{"compound": "CoZnPd", "space_group": "Cmcm", "method": "ML-DFT-r2SCAN", "633 nm reflectance [%]": 62.7}
{"compound": "ScNbPd6", "space_group": "P4/mmm", "method": "ML-DFT-r2SCAN", "633 nm reflectance [%]": 61.6}